{"formula": "TaLuCs2O5", "sg": "P4mm", "xc": "ML-HSE06", "index of refraction": 1.8}
{"formula": "barium selenite (BaSeO3)", "sg": "Pnma", "xc": "ML-HSE06", "index of refraction": 1.8}